Estimates from a network trained on simulations for materials that may not exist:

We ran ML-r²SCAN on AlPt$_6$Ni (P4/mmm, No. 123) and found that its volume is 14.5 Å³/atom.
We ran ML-r²SCAN on CaPt$_2$Ge$_2$ (I4/mmm, No. 139) and found that its volume is 19.0 Å³/atom.
We ran ML-r²SCAN on BaSrGaAsN (I-4, No. 82) and found that its volume is 25.0 Å³/atom.
When K$_4$PdAs$_2$S$_8$ (P-1, No. 2) is calculated with ML-r2SCAN+rVV10, the volume is 26.4 Å³/atom.